Compound; Space group; Functional; Result
Ca4FeO6; R-3c, rhombohedral; ML-r2SCAN+U; Debye temperature of the mean phonon frequency 594 K
CaNi2Al9; P6/mmm, hexagonal; ML-r²SCAN; vibrational free energy (200 K) 28.9 meV/atom